Learned estimates of DFT results for real and hypothetical materials (not first-principles results):

[ML-r2SCAN+rVV10] orthorhombic Gd₃GaO₆(110)/tetragonal Sr₂TiO₄(001) stack (remark: this method failed a lab check): work of separation = 1.30 J m⁻²
[ML-r2SCAN+rVV10] hexagonal MgMoN₂(101̄2)/trigonal B₂O₃(011̄1) stack (remark: this method failed a lab check): work of separation = 0.94 J m⁻²
[ML-r2SCAN+rVV10] I4/mcm Hf2Ge(112) on P-4m2 AlInAs2(100) [zincblende (110)] (remark: this method failed a lab check): work of separation = 2.17 J m⁻²
[ML-r2SCAN+rVV10] hexagonal InN(0001)A/tetragonal ScVO₄(100) stack (remark: this method failed a lab check): work of separation = 1.33 J m⁻²
[ML-r2SCAN+rVV10] Fm-3m Ag(110) on P63/mmc Tl(0001) (remark: this method failed a lab check): work of separation = 1.50 J m⁻²
[ML-r2SCAN+rVV10] hexagonal Ti(0001)/hexagonal MgMoN₂(0001) stack (remark: this method failed a lab check): work of separation = 2.92 J m⁻²
[ML-r2SCAN+rVV10] cubic ZnS(100)/tetragonal CuGaSe₂(101) stack (remark: this method failed a lab check): work of separation = 0.96 J m⁻²
[ML-r2SCAN+rVV10] orthorhombic NiB(110)/orthorhombic MoP₂(111) stack (remark: this method failed a lab check): work of separation = 2.82 J m⁻²
[ML-r2SCAN+rVV10] P42/mnm SnO2(100) on R-3m Al4C3(0001), fit 2 (remark: this method failed a lab check): work of separation = 1.19 J m⁻²
[ML-r2SCAN+rVV10] orthorhombic YAlO₃(100)/cubic BN(111)B stack, coincidence cell 3 (remark: this method failed a lab check): work of separation = 2.73 J m⁻²
[ML-r2SCAN+rVV10] hexagonal Lu(0001)/hexagonal TaB₂(101̄1) stack (remark: this method failed a lab check): work of separation = 3.67 J m⁻²
[ML-r2SCAN+rVV10] P-3m1 AgScSe2(0001) on P63/mmc WSe2(0001) (remark: this method failed a lab check): work of separation = 0.56 J m⁻²
[ML-r2SCAN+rVV10] orthorhombic Cu₃Al(100)/orthorhombic MgSiN₂(100) stack (remark: this method failed a lab check): work of separation = 2.02 J m⁻²
[ML-r2SCAN+rVV10] Fm-3m CaSe(100) on P42/ncm AuBr(001) (remark: this method failed a lab check): work of separation = 0.26 J m⁻²
[ML-r2SCAN+rVV10] Pm-3m PrHg(100) on P63/mmc Ti2AlN(0001) (remark: this method failed a lab check): work of separation = 2.98 J m⁻²
[ML-r2SCAN+rVV10] Fm-3m RbF(100) on Fm-3m CaO(100) (remark: this method failed a lab check): work of separation = 0.37 J m⁻²